Machine-learning estimates, not calculations

Within ML-estimated r2SCAN+rVV10, the HfN(100)/Ti2O(10-10) interface is found to have a separation work of 2.97 J/m^2.

Within ML-estimated r2SCAN+rVV10, R-3m Ti5Al2C3(0001) on P42/mnm RuO2(101) is found to have a separation work of 5.6 J/m^2.

Within ML-estimated r2SCAN+rVV10, CuPd(110) on Ta-ended Ta2B(001) (CuAl2 structure) (remark: this method has passed no lab check, and failed one on pairs that react) is found to have an ideal work of separation (W_sep) of 4.68 J/m^2.

Within ML-estimated r2SCAN+rVV10, R3m NiS(10-11) on Pnma NiSi(111) is found to have a separation work of 1.94 J/m^2.

the WC(10-11)/Pd3Sn(110) interface was studied in ML-estimated r2SCAN+rVV10, where its separation work equals 3.85 J/m^2.

the In(101)/NaErS2(10-14) interface was studied in ML-estimated r2SCAN+rVV10 (remark: this method failed a lab check: work of separation), where its separation work equals 0.58 J/m^2.

Cmc21 Sr2Nb2O7(010) on Fm-3m BaO(100) was studied in ML-estimated r2SCAN+rVV10, where its separation work equals 0.81 J/m^2.

Within ML-estimated r2SCAN+rVV10, the FeRh(100)/Te(10-10) interface (remark: this method failed a lab check: work of separation) is found to have a separation work of 2.55 J/m^2.